About these data: all values are estimated by a machine-learned model of the named method and are neither calculated nor measured. Some random noise has been added.

The incremental interstitial binding energy for a complex of one vacancy and four Sb on adjoining lattice sites in diamond cubic Si (Fd-3m) with one B atom in an interstitial position attached (remark: all defects neutral), according to surrogate DFT-HSE06, is 4.0 eV.
The binding energy (positive if they attract) (between neutral defects) for H on Ge's site next to interstitial Pd in diamond-cubic Ge (Fd-3m), according to surrogate DFT-HSE06, is about 2.48 eV.
The surrogate DFT-HSE06 number for the E_bind (positive if bound) for neutral defects of Nb on Si's site next to vanadium on Si's site in diamond cubic Si (Fd-3m) is 2.3 eV.
The short answer is that the surrogate DFT-HSE06 binding energy (positive if they attract) (between neutral defects) for the Ti_Ge–Mn_Ge complex in Ge is about 1.5 eV.
Q: What is the surrogate DFT-HSE06 binding energy E_b (neutral pair from neutral constituents, positive = bound) for Ca on Ge's site next to Sn on Ge's site in zinc-blende SiGe (F-43m, an ordered alloy)? A: 0.4 eV.
Our surrogate DFT-HSE06 estimate of the pairing energy (isolated defects minus complex) for neutral defects for Al on Si's site next to vanadium on Si's site in diamond cubic Si (Fd-3m) is 0.9 eV.
[surrogate DFT-HSE06] The Eb (energy released on pairing) for neutral defects for the F–Cu complex (F_Si–Cu_Si) in elemental silicon is about 2.3 eV.
Method: surrogate DFT-HSE06; property: Eb (> 0 is attractive) for neutral pair from neutral constituents; structure: substitutional Au paired with B at an interstitial site (Au_Ge–B_i) in α-Ge; value: 1.84 eV.
With the surrogate DFT-HSE06 functional, the pair binding energy for neutral pair from neutral constituents (energy released on pairing) for a La_Ge-Cᵢ pair in zinc blende Si₀.₅Ge₀.₅ (ordered alloy structure) works out to 2.6 eV.
[surrogate DFT-HSE06] The interstitial trapping energy for one Pt atom in an interstitial position bound to the vacancy-centred B2V cluster in elemental silicon (Si) (remark: all defects neutral) is 4.42 eV.
Surrogate DFT-HSE06 binding energy E<sub>b</sub> (energy cost of separating the pair) for neutral defects for the Zn-Hf pair (Zn<sub>i</sub>–Hf<sub>i</sub>) in zinc-blende Si<sub>0.5</sub>Ge<sub>0.5</sub> (an ordered alloy): 1.0 eV.
Within surrogate DFT-HSE06, the total binding energy for the MgZnV complex in diamond cubic silicon (remark: all defects neutral) comes to 4.05 eV.
Evaluating the binding energy of the complex for neutral pair from neutral constituents (energy cost of separating the pair) for Fe on Ge's site next to Sc on Ge's site in zinc-blende SiGe (F-43m, an ordered alloy) with surrogate DFT-HSE06 gives about 1.1 eV.
Surrogate DFT-HSE06 predicts the total binding energy for a vacant site bordered by one Te and three Ga in substitutional positions in silicon (Si) (remark: all defects neutral) to be 6.8 eV.
If surrogate DFT-HSE06 is used for the dopant-decorated vacancy Sb4V in diamond-cubic Ge (Fd-3m) with an interstitial Cl atom attached, the resulting incremental binding energy (separate cluster and interstitial minus the combined complex, all neutral) is about 1.02 eV.
